Task: estimate the ML-r2SCAN+U result for CrHfAsO6 (space group P-31c).
Answer: formation energy -2.46 eV/atom